Estimates, from a fitted model

For each compound: ML-estimated enthalpy of formation ΔH_f [eV/atom]; ML-estimated mean atomic volume [Å^3]; ML-estimated highest phonon frequency [cm^-1]; ML-estimated bulk modulus K [GPa]
AlBe2SbO6 = -2.68, 8.91, 957, 210
Ag2AlTe3 = -0.33, 29.8, 319, 40
Rb2KLuCl6 = -2.45, 32.3, 288, 18
K2Zr0.08Re0.92Br6 = -1.24, 31.6, 249, 15
TlGa3Cl10 = -1.36, 28.8, 428, 12
F21In2Nb3 = -2.98, 14.53, 768, 21
Li6Ba8O11 = -2.54, 17.01, 536, 68
SrH6SO7 [Cc] = -1.59, 10.11, 3198, 37
NaIF6 = -1.88, 15.40, 586, 16
TiCuO3 = -2.30, 10.98, 778, 90
B4.222N0.75C0.25 = -0.38, 7.21, 1346, 220
SnTe2 = -0.21, 31.5, 173, 29
Y2C2O7 = -2.81, 11.36, 1550, 120
Ni15Si4 = -0.39, 10.77, 363, 210
RbLi3Se2 = -1.42, 22.5, 367, 27
Pr2Mg3Sb4S12 = -1.14, 23.2, 359, 43
Ba2Rh = -0.22, 38.2, 148, 20
TaCo = -0.23, 14.12, 269, 240
SnBe13 [Fm-3c, cubic] = 0.01, 9.26, 826, 110
NbAl1.82Cu0.18 = -0.42, 15.99, 421, 140
Ta4Fe3Ir = -0.27, 14.76, 321, 260
MnOsO4 = -1.47, 11.08, 754, 160
AsRu3 [R-3, rhombohedral] = -0.11, 14.02, 292, 250
BaAl = -0.25, 34.4, 232, 27
KCaN = -0.49, 21.2, 431, 48
AuO2 = 0.06, 12.76, 727, 77
Ba3GeBr2 = -1.68, 39.3, 143, 25
CoO4Cl = -0.53, 12.90, 1170, 43
Lu5Ni2 = -0.33, 23.4, 185, 60
Ta2S2O9 = -2.18, 13.99, 1181, 41
Cs(AgS)2 = -0.59, 25.3, 281, 33
Y5Ir2 = -0.64, 26.0, 174, 69